ML estimates for real and hypothetical materials (not simulated directly).

Within ML-r²SCAN+rVV10, Y3SeCl3 in R-3 is found to have a formation energy of -2.1 eV per atom.

Within ML-r²SCAN with HSE06's shift, amorphous Sr33Al25Te24Hf18 oxynitride with 50% N (remark: a learned potential made the glass; this method failed a lab check) is found to have an estimated Tauc gap of 3.1 eV.

a cubic Cu₃VS₄(100)/monoclinic ZnWO₄(110) junction, coincidence cell 4 was studied in ML-r²SCAN+rVV10 (remark: this method failed a lab check), where its work of separation equals 0.6 J/m².

Within ML-r2SCAN, the (201) surface of BaSc2IrGe in P4/nmm is found to have a work function of 2.8 eV.